Calculated results with some random noise added

compound	space group	case	theory	remark	result
wurtzite gallium nitride	-	C_Ga–V_N complex	approximate DFT-HSE06	C_Ga–v_N can rearrange into a lower defect	transition level (+4/+2) below E_c 2.75 eV
disilicon dinitride oxide	Cmc2_1	Al_Si–H_i complex	approximate DFT-HSE06	-	transition level (0/-2) below E_c 1.81 eV
2H-WSe2	P63/mmc	vacancy of Se next to a vacancy of Se	approximate DFT-HSE06	-	acceptor level (0/-1) below E_c 0.43 eV
HfO2	Pca21	C on O's site next to La on Hf's site	approximate DFT-HSE06	-	double acceptor level (-1/-2) below E_c 2.15 eV